Surrogate-model predictions

wurtzite ZnO, I–Ga defect pair (I_O–Ga_Zn)
functional: ML-predicted DFT-HSE06
E_bind (energy released on pairing) for Ga_Zn^{+1} + I_O^{+1} ⇌ (Ga_Zn–I_O)^{+2}: -0.68 eV

zinc-blende InP [F-43m], N on P's site next to a vacancy of In
functional: surrogate DFT-HSE06
E_bind (energy released on pairing) for N_P^{0} + V_In^{-1} ⇌ (N_P–V_In)^{-1}: 0.39 eV

ceria (CeO2) [Fm-3m], Li on Ce's site next to Re on Ce's site
functional: surrogate DFT-HSE06
E_bind (energy released on pairing) for Li_Ce^{-3} + Re_Ce^{+1} ⇌ (Li_Ce–Re_Ce)^{-2}: 0.79 eV

alpha-GaN, Sn–Li defect pair (Sn_Ga–Li_Ga)
functional: ML-predicted DFT-HSE06
E_bind (energy released on pairing) for Li_Ga^{-1} + Sn_Ga^{+1} ⇌ (Li_Ga–Sn_Ga)^{0}: 0.63 eV